Approximate values from a learned model for real and hypothetical materials (not simulated directly).

Crystal & Space group & Functional & CBM effective mass [m₀] \\
\hline
LiY6Al3S14 & P3 & ML-r2SCAN, over all directions & 1.55 \\
monoclinic As$_{2}$BeCdSr & Pm, no. 6 & ML-r2SCAN+rVV10 & 0.39 \\
tetragonal LaGeBiO5 & P-42_1c & ML-HSE06 with spin-orbit coupling where it matters, over all directions & 0.69 \\
tetragonal KMo$_{2}$O$_{8}$Y & I$\bar{4}$, no. 82 & ML-r²SCAN & 2.36 \\
triclinic C$_{18}$H$_{16}$O$_{6}$ & P$\bar{1}$, no. 2 & ML-r2SCAN+rVV10 & 5.2 \\
K3ScCr2Se6 & C2/m & ML-r²SCAN & 1.93 \\
hexagonal Cl$_{8}$Ga$_{2}$Hg & P6$_{3}$, no. 173 & ML-r2SCAN+rVV10 & 0.79 \\
trigonal CsF$_{6}$RbRh & P3m1, no. 156 & ML-r²SCAN & 26.3 \\
hexagonal C$_{9}$H$_{15}$F$_{3}$O$_{3}$ & P6$_{3}$, no. 173 & ML-r2SCAN+rVV10 & 2.47 \\
triclinic Be$_{7}$Cd$_{7}$Sb$_{2}$Te$_{29}$Zn$_{15}$ & P1, no. 1 & ML-r2SCAN+rVV10 & 0.57 \\
monoclinic Ga$_{2}$Ge$_{8}$H$_{20}$O$_{2}$ & C2, no. 5 & ML-r2SCAN+rVV10 & 0.85 \\
GdIrO3 & Cmcm & ML-r²SCAN & 1.76 \\
monoclinic Br$_{2}$CsF$_{5}$KP & P2$_{1}$/m, no. 11 & ML-r2SCAN+rVV10 & 0.87 \\
monoclinic LuMgMoNaO$_{6}$ & P2$_{1}$, no. 4 & ML-r²SCAN & 4.8 \\
monoclinic ordered Cs$_{0.5}$Li$_{1.5}$Be$_{2}$ZnO$_{4}$ & Cm, no. 8 & ML-r²SCAN & 0.51 \\
triclinic CuGe$_{12}$P$_{3}$Si$_{16}$ & P1, no. 1 & ML-r²SCAN & 0.34 \\
AsO2 & Pc & ML-r²SCAN & 1.24 \\
orthorhombic Ba$_{2}$NNb$_{2}$O$_{6}$Ta & Cmcm, no. 63 & ML-r²SCAN & 0.86 \\
orthorhombic ordered Sr$_{3}$Te$_{1.5}$Se$_{4.5}$Pb & Cmmm, no. 65 & ML-r2SCAN+rVV10 & 0.250 \\
monoclinic ClH$_{10}$NO$_{4}$SSi$_{13}$ & Pc, no. 7 & ML-r2SCAN+rVV10 & 1.67 \\
orthorhombic ClScSe & Pmmn, no. 59 & ML-r2SCAN+rVV10 & 1.41 \\
monoclinic C$_{14}$H$_{13}$PS & P2$_{1}$, no. 4 & ML-r2SCAN+rVV10 & 4.8 \\
orthorhombic AlLiMnO$_{4}$ & Imma, no. 74 & ML-r2SCAN+U & 1.87 \\
CaMn4O8 & P21/c & ML-r2SCAN+U & 2.8 \\